Estimated by a model fitted to DFT

SiC, Au on interstitial sites in charge state -1, 3C by ML-predicted r2SCAN → hopping barrier for long-range diffusion 1.7 eV
HfO2, Y_Hf + V_Hf complex in the -5 charge state, monoclinic by ML-r2SCAN → energy barrier for diffusion (excluding formation) 2.69 eV
TaC (space group Fm-3m), Ag_Ta–V_Ta complex, rock-salt by ML-r2SCAN → migration barrier 4.42 eV
zinc-blende GaSb, Si_i with charge +2 by estimated r2SCAN → diffusion barrier 0.91 eV
AlN (space group P63mc), C on the Al site paired with a Al vacancy [-2], wurtzite by ML-estimated r2SCAN → migration barrier 3.24 eV
CdTe (space group F-43m), P migration by the interstitial mechanism, zinc-blende, charge +1 by estimated HSE06 → migration enthalpy 0.65 eV
CoSi2 (space group Fm-3m), vacancy-assisted C on Co sites (with V_Co), fluorite-type by ML-r2SCAN → energy barrier for diffusion (excluding formation) 2.82 eV
hexagonal La2O3, 0 state of Pd atom at an interstitial site by surrogate r2SCAN → migration barrier 0.76 eV
AlAs, +2 state of interstitially diffusing Cd, zinc-blende by ML-predicted r2SCAN → energy barrier for diffusion (excluding formation) 0.65 eV
BN (space group F-43m), vacancy-mediated bromine diffusion, zinc-blende, on N's site, paired with a vacancy of N, charge -1 by ML-r2SCAN → hopping barrier for long-range diffusion 7.46 eV
WSe2 (space group P63/mmc), Cu(i) [+1], bulk 2H by ML-estimated r2SCAN → migration energy 0.61 eV
ZrO2, N in interstitial configuration in charge state +1, monoclinic by surrogate r2SCAN → migration barrier 2.29 eV